| formula | space group | case | functional | remark | result |
|---|---|---|---|---|---|
| KLi2LaSb2 | P-3m1 | (21-32) facet | ML-r2SCAN+rVV10 | - | surface energy 0.6 J/m2 |
| orthorhombic Ag3Sn(001) covered by orthorhombic PtGe2(110) | - | - | ML-r2SCAN+rVV10 | this method failed a lab check | work of separation 1.5 J/m² |
| Y2MnHfO6 | P2_1/c | - | ML-r2SCAN+U | - | estimated band gap 3.5 eV |
| Cs3VSe4 | I-43m | - | ML-r2SCAN, without spin-orbit coupling, over all directions | - | mean electron mass 1.9 m_e |
| BaLaAlGeS6 | F-43m | (100) facet | ML-DFT-r2SCAN | - | surface energy 0.4 J/m2 |
| CdS0.875Se0.125/In0.375Al0.625As0.75P0.25 on AlAs0.3125Sb0.6875(001) | - | - | ML-HSE06 with spin–orbit coupling | this method failed a lab check | electron barrier from the first layer into the second 0.7 eV |
| Ta2Si/GaN(10-10) stack | - | - | ML-r2SCAN with HSE06 band edges | this method failed a lab check | electron barrier 0.7 eV |
| Pb2FeO3Cl | R3 | - | ML-HSE06, on the structure from r2SCAN | - | electronic permittivity 5.1 |
| tetragonal Ni3P(110) covered by cubic ScNiSb(110) | - | - | ML-r2SCAN+rVV10 | this method failed a lab check | work of separation 2.5 J/m² |
| trigonal MgI2(0001)/orthorhombic Ag2BaSnS4(100) heterostructure, fit 2 | - | - | ML-r2SCAN+rVV10 with HSE06 band edges | - | valence offset (film less substrate) -1.6 eV |
| bismuth orthoborate | P2_1/c | - | ML-DFT-r2SCAN | - | estimated band gap 3.7 eV |
| CuI2Cl bilayer | - | - | ML-r2SCAN+rVV10 | this method failed a lab check | work of separation 0.26 J/m² |
| ZnGaAlO4 | Imma | (110) facet, from the bulk band edges | ML-DFT-HSE06 | - | ionization energy 7.6 eV |
| orthorhombic ScGe2(010) covered by AlB2-type YSi2(10-10) | - | - | ML-r2SCAN+rVV10 | this method failed a lab check | work of separation 2.3 J/m² |
| LaAl0.25Sc0.75O3–PbSnO3 heterointerface, pseudomorphic on PbHfO3(001) | - | - | an ML model of a dielectric-dependent hybrid with spin–orbit coupling | this method failed a lab check | hole barrier from the first layer into the second -0.5 eV |
| NaNbOCl4 | C2 | oxygen vacancy defect, in the growth limit that most favours this defect | ML-r2SCAN with HSE06 band edges | further charges may be stable | formation energy with Fermi level in mid gap 0.1 eV |
| crystalline RhN on HfO2, with 2 interfacial O atoms per nm² | - | - | ML-DFT-r2SCAN | a learned potential made the glass | unrelaxed work of separation 2.5 J/m² |
| Y4CS3 | R-3m | (01-15) facet | ML-DFT-r2SCAN | - | work function 2.5 eV |
| Ta2VO7F | P2_1/m | (001) facet, from the bulk band edges | ML-DFT-r2SCAN | - | ionization energy 9.0 eV |
| C8H2Si4F4·2H2O | P2_1/c | - | ML-r2SCAN+rVV10 | - | mean electron mass 3 m_e |
| Be2Si7Se16 | I-42m | (100) facet | ML-DFT-r2SCAN | - | ionization energy 5.9 eV |
| Cr2(TeO4)3 | R-3 | (0001) surface, from the bulk band edges | ML-DFT-HSE06 | - | ionization energy 8.9 eV |
| In0.6875Al0.3125As0.75Sb0.25–MgSeTe (Te fraction 0.25) heterointerface, pseudomorphic on AlSb(001) | - | - | ML-HSE06 with spin–orbit coupling | this method failed a lab check | hole barrier from the first layer into the second 1.4 eV |
| CaLaMgSn | F-43m | - | ML-DFT-r2SCAN | - | bulk modulus 42 GPa |
| RbTmHfSe4 | P-1 | - | ML-DFT-r2SCAN | - | electronic permittivity by r2SCAN 5.6 |
| InSiAs | Imm2 | carbon interstitial | an ML model of the study of a defect (r2SCAN+rVV10, against HSE06's band edges) | further charges may be stable | defect's formation energy in mid-gap, under the growth that favours it 4.1 eV |
| Th2Ga2Co15 | R-3m | (10-11) surface | ML-DFT-r2SCAN | - | surface energy 1.9 J/m2 |
| CaAl2Cu2Br2F20 | C2/m | (11-1) facet, from the bulk band edges | ML-DFT-HSE06 | - | ionization energy 10.2 eV |
| LaAl8TlO15 | Cc | - | ML-DFT-r2SCAN | - | electronic permittivity 3.5 |
| Y3Zr6Pb3C7 | R3m | - | ML-DFT-r2SCAN | - | shear modulus 76 GPa |
| HgCdS2 | Pna2_1 | hydrogen interstitial | ML-r2SCAN+rVV10 with HSE06 band edges | further charges may be stable | transition level above valence band (+1/0) 1.3 eV |
| Gd8Ti7O24 | P-1 | - | ML-DFT-PBEsol | - | bulk modulus 172 GPa |